A fitted model's guesses for materials that may not exist (not simulated directly):

Ir₄SnSi₃ (Pm) was studied in ML-r²SCAN, where its predicted band gap equals 0.00 eV.

Within ML-r²SCAN+rVV10, AlSb₂As (P6/mmm) is found to have a shear modulus of 21.5 GPa.

Within ML-HSE, Cr₉H₉BrO₃ (P2₁) is found to have a predicted band gap of 2.16 eV.

Within ML-r²SCAN+rVV10, I4̄2d AgInS₂(101)/R3c LiNbO₃(112̄0) (remark: this method failed a lab check) is found to have a work of separation of 0.76 J/m².

Na₂PbTeO₆ (Pnn2) was studied in ML-HSE06, on the structure from r²SCAN+U, where its electronic permittivity equals 3.62.

a-Al–Sc–Si–O (14.4 at.% Al, 12.5 at.% Sc, 11 at.% Si and 62.2 at.% O) was studied in an ML model of a learned potential, where its density equals 2.98 g/cm³.

The (010) facet of Cu₅Ge₂Ir₃Pd₄ (Imm2) was studied in ML-r²SCAN, where its work function equals 4.82 eV.

AuTlF₆ (C2/c) was studied in ML-r²SCAN, where its hole mass equals 5.1 m_e.

Y₃ScSe₄S₂ (Cmcm) was studied in ML-r²SCAN (remark: without LO-TO splitting), where its top optical phonon equals 332 cm⁻¹.

V₂HgN₄ (R3) was studied in ML-r²SCAN, where its shear modulus equals 26.5 GPa.

Within ML-r²SCAN+rVV10, the (110) surface of Cd3O2S (Cmc21) is found to have an ionization potential of 6.23 eV.

An Asᵢ center in C₂₁H₁₇AsO (P2₁) (at the defect's most favorable μ limit) was studied in ML-r²SCAN with HSE06 band edges (remark: further charges may be stable), where its formation energy with Fermi level in mid gap equals 2.72 eV.